Surrogate-model predictions

| Formula | Theory | Remark | Ideal work of separation [J m⁻²] |
|---|---|---|---|
| Nb$_3$Au(100) [Pm-3n] grown on BeO(10-10) [P6$_3$mc] | surrogate r²SCAN+rVV10 | this method failed a lab check: work of separation | 1.34 |
| I41md NbP(001) on I-4 ZnIn2Te4(100) | surrogate r²SCAN+rVV10 | this method failed a lab check: work of separation | 1.79 |
| CoAl(110) on Sc$_2$Si$_2$O$_7$(110) | surrogate r²SCAN+rVV10 | this method failed a lab check: a work of adhesion's change between two substrates | 0.81 |
| Pd$_3$S(001) [Cmcm] grown on NiSi$_3$P$_4$(102) [I-42m] | surrogate r²SCAN+rVV10 | this method failed a lab check: work of separation | 2.29 |
| LaNi$_2$(111) [Fd-3m] grown on PtIn$_2$(110) [Fm-3m] | surrogate r²SCAN+rVV10 | - | 2.31 |
| P63/mmc Pm(0001) on I4/m CsAgO(110) | surrogate r²SCAN+rVV10 | this method failed a lab check: work of separation | 1.79 |
| LuRh$_2$(111) [Fd-3m] grown on K$_2$Te(111) [Fm-3m] | surrogate r²SCAN+rVV10 | this method failed a lab check: work of separation | 0.85 |
| P4/mmm MnPt(001) on F-43m InP(100) | surrogate r²SCAN+rVV10 | this method failed a lab check: work of separation | 2.43 |
| ZrMo$_2$(110) [Fd-3m] grown on YH$_2$(110) [Fm-3m] | surrogate r²SCAN+rVV10 | - | 2.72 |
| Ni$_3$S$_2$(01-12) [R32] grown on Mo$_3$Ga(110) [Pm-3n] | surrogate r²SCAN+rVV10 | - | 4.41 |
| C2/c MgGeO3(11-1) on P-3m1 MgBr2(0001) | surrogate r²SCAN+rVV10 | - | 0.28 |
| LuS(100) [Fm-3m] grown on Pm(0001) [P6$_3$/mmc] | surrogate r²SCAN+rVV10 | - | 1.61 |